Values estimated by a neural network for materials that may not exist (not first-principles results):

We ran ML-r²SCAN+rVV10 on the PbO bilayer (remark: this method failed a lab check) and found that its ideal work of separation is 0.352 J m-2.
We ran ML-r2SCAN on triclinic AuGa3O6 [#2] and found that its effective mass of electrons is 1.16 m_e.
We ran ML-r2SCAN on tetragonal CuAlS2 [#122] and found that its r2SCAN electronic dielectric constant is 6.03.
We ran ML-r2SCAN on a (-1 1 2)-oriented surface of triclinic GeSbSe4 [#2] and found that its specific surface energy is 0.10 J m-2.
When triclinic C18H16P2FeS2 [#2] is calculated with ML-r²SCAN+rVV10, the estimated band gap is 2.56 eV.
We ran ML-r2SCAN on KGeTaO5 [Pnna] and found that its optical permittivity ε_opt is 3.42.
When the orthorhombic perovskite SrRuO3(100)/hexagonal BN(0001) contact is calculated with ML-r²SCAN+rVV10 with HSE06 band edges (remark: this method failed a lab check), the ΦBn is 3.17 eV.
When benitoite (BaTiSi3O9) is calculated with ML-DD-r²SCANH with spin-orbit coupling, the estimated band gap is 6.86 eV.
We ran ML-r²SCAN+rVV10 on orthorhombic Ag3PS4 [#31] and found that its κL (avg., isotopically pure, 300 K, r2SCAN-BTE) is 0.40 W/(m·K).
We ran ML-r²SCAN+rVV10 on Ga14Ti10.5Al9.7Sr4.7O61.2 glass (remark: a learned potential made the glass) and found that its Young's modulus (Y) is 103 GPa.
When In2SiSnBi2Te10 [C2] is calculated with ML-r²SCAN+rVV10, the mh* is 0.65 m_e.
When a vanadium-on-yttrium substitution in triclinic BaY2Si2O7F2 [#2] is calculated with ML-r²SCAN with HSE06 band edges (remark: further charges may be stable), the (0/-1) level relative to the valence band maximum is 4.24 eV.
We ran ML-r2SCAN on amorphous Si63Al21Mo16 oxide (remark: a learned potential made the glass) and found that its static k value is 5.15.
We ran ML-r²SCAN+rVV10 on In25.6Si7.5Ti2.6Zr1.9O62.4 glass (remark: a learned potential made the glass) and found that its gravimetric density is 5.74 g/cm3.
We ran ML-r2SCAN on the LuZr/amorphous SiO2 interface (remark: a learned potential made the glass; this method failed a lab check) and found that its EWF is 3.34 eV.
When hexagonal ReMnGe2 [#191] is calculated with ML-r2SCAN, the elastic shear modulus is 87 GPa.
We ran ML-r2SCAN on monoclinic TlInS3 [#9] and found that its effective mass of electrons is 0.33 m_e.
When monoclinic MgAl4Zn3B4O16 [#8] (at 300 K) is calculated with ML-r2SCAN, the lattice thermal conductivity without isotope scattering is 13.3 W/(m·K).
When a film of Rh(111) on andalusite-structured Al2SiO5(001) is calculated with ML-r²SCAN+rVV10 with HSE06 band edges, the ΦBn is 3.97 eV.
When cubic Mg3AsN [#221] (at 300 K) is calculated with ML-r2SCAN, the lattice thermal conductivity without isotope scattering is 9.2 W/(m·K).
We ran ML-r²SCAN+rVV10 on trigonal AgScSe2(10-10)/cubic BaSnO3(100) (remark: this method failed a lab check) and found that its work of separation W_sep is 1.09 J m-2.
We ran ML-r2SCAN on tetragonal Fe3VSi2 [#123] and found that its resistivity ρ at 300 K is 29.7 μΩ cm.
We ran ML-HSE06 on monoclinic Rb2K2RuO4 [#12] and found that its estimated band gap is 2.19 eV.
We ran ML-HSE06 on tetragonal BaAg5F8 [#119] and found that its estimated band gap is 0.03 eV.